Surrogate-model predictions for materials that may not exist (not simulated directly):

formula & space group & case & method & remark & result \\
\hline
amorphous Sr87Fe13 oxide & - & - & ML-DFT (r2SCAN) & a learned potential made the glass & total dielectric constant (electronic + ionic) 13.7 \\
AuSn contact to silicon(100) & - & - & ML-DFT (r2SCAN) & - & γ$_{int}$ 0.73 J/m² \\
hexagonal Pt$_3$Si & P6$_3$/mmc & (11$\bar{2}$8) surface & ML-DFT (r2SCAN) & - & γ$_{surf}$ 1.50 J/m² \\
hexagonal In$_3$Sn$_3$Y$_{10}$ & P$\bar{6}$2m & - & ML-DFT (r2SCAN) & - & bulk modulus K 62 GPa \\
H$_6$Zr$_{94}$ glass (mass density 2.191 g cm⁻³) & - & - & ML-r2SCAN+rVV10 & a learned potential made the glass & Young's modulus (Y) 69 GPa \\
triclinic C$_9$H$_{18}$N$_2$O$_2$ & P$\bar{1}$ & - & ML-PBEsol+U & - & ε$_s$ 3.94 \\
Si$_{0.15625}$Ge$_{0.84375}$/Si$_{0.625}$Ge$_{0.375}$ heterostructure grown on Ge(110) & - & - & ML-HSE06 + SOC & this method failed a lab check & hole barrier from Si$_{0.15625}$Ge$_{0.84375}$ into Si$_{0.625}$Ge$_{0.375}$ 0.27 eV \\
triclinic K$_2$SiSe$_3$O$_{12}$ & P1 & - & ML-DFT (r2SCAN) & - & conduction-band effective mass 0.67 m₀ \\